formula	theory	electron barrier [eV]
Ce(001) on KBr(110) (rock salt structure)	ML-r²SCAN+rVV10 with HSE06 band edges	0.97